Estimates, from a fitted model

# ML-estimated lattice parameter c [Angstrom]; ML-estimated heat of formation [eV atom⁻¹]
Ho2Nb3Si4 (P41212) | 6.4, -0.8
SrAl3 (P63/mmc) | 9.5, -0.26
InH3Ru3O6 (P63) | 8.3, -1.0
ScTlO2 (I41md) | 16.9, -2.6
LiSbWO6 (R3c) | 11.8, -2.0
KAgTe (P63/mmc) | 8.2, -0.70
Fe2As0.9Te0.1 (P4/nmm) | 6.1, -0.12
MgNb2Co2O8 (I41/acd) | 13.1, -2.5
Hf2SnAu2 (P4/mbm) | 5.6, -0.55
Mn3Si0.19P0.81 (I-4) | 4.54, -0.41
Ni2FeMoO6 (R3) | 14.2, -1.6
LaInCu2Sn (P4/nmm) | 9.5, -0.46
CdCo2Ge2 (I4/mmm) | 8.3, -0.11
EuSI (P4/nmm) | 10.1, -1.9
KTeF6 (R-3) | 9.6, -2.4
CoPSe2S (R-3) | 18.9, -0.36